Properties predicted by machine learning for possibly hypothetical materials

We ran ML-r²SCAN+rVV10 shifted to the HSE06 gap on RbScSiS4 (space group P21/m, No. 11) and found that its limiting efficiency of a 0.5-micrometre-thick solar cell based on the direct absorption spectrum is 2 %.
When Ba2Ru7S18 (space group P213, No. 198) is calculated with ML-r²SCAN shifted to the HSE06 gap, the limiting efficiency of a 0.5-micrometre-thick solar cell based on the direct absorption spectrum is 28 %.
We ran ML-r²SCAN shifted to the HSE06 gap on Zr7SiO16 (space group P1, No. 1) and found that its limiting efficiency of a 0.5-micrometre-thick solar cell based on the direct absorption spectrum is 0 %.
When KRbB4P4H2O18 (space group P-1, No. 2) is calculated with ML-r²SCAN shifted to the HSE06 gap, the limiting efficiency of a 0.5-micrometre-thick solar cell based on the direct absorption spectrum is 0 %.